Estimates, from a fitted model

# ML-estimated band gap [eV]; ML-estimated high-frequency dielectric constant; ML-estimated Debye temperature [kelvins]; ML-estimated melting point [K]; ML-estimated volume per atom [Å³]
B0.01Ga0.99P 2.23 9.2 445 1643 20.1
BaGa2Si0.25Sn0.75Se6 2.27 6.2 204 1167 27.4
MoSe1.08Te0.92 1.20 14.9 234 1440 22.3
Ag0.3Na0.7Cd2InS4 2.38 5.5 224 1173 23.4
NdVSe2O8 2.69 4.51 352 1054 13.59
Mo0.95V0.05Se2 1.41 13.7 252 1503 20.0
Sr0.08Ca1.92BBrN2 4.20 3.53 333 1517 18.60
Sm0.05Sn0.95Se 0.81 17.6 196 1071 27.0
BaNd2Se4 2.16 6.8 219 1804 28.8
BaSc4Te7 0.66 10.1 220 1674 30.4
Sr3La3(Mg3O7)2 5.37 3.69 491 2117 13.06
AsSeBr 2.02 7.5 153 516 27.3
Na0.41K0.59Ag2PS4 2.89 5.2 226 966 22.2
SrRbSb 1.31 6.3 165 1290 42.1
InAg1.75Fe0.6Sb5.15Se11 0.81 13.2 169 835 25.7
monoclinic Na0.6Li0.4VO3 [No. 15] 2.93 3.33 389 882 13.19
LuGd(FeO3)2 1.90 5.3 458 1999 11.40
Dy2CrAsO7 3.22 3.83 470 2059 11.96
LiMg0.99Mn0.01Bi 0.35 10.6 250 979 25.7
kesterite Na2ZnSnS4 2.67 4.21 219 1104 24.3
Nd2VNiO6 0.70 5.3 427 1994 11.69
InAg1.645Li0.105Sb5.75Se11 0.94 14.4 175 824 26.3
Al0.36In0.64CuSe2 1.43 7.2 237 1284 23.2
BiSBr0.76Cl0.24 1.87 8.2 153 790 26.3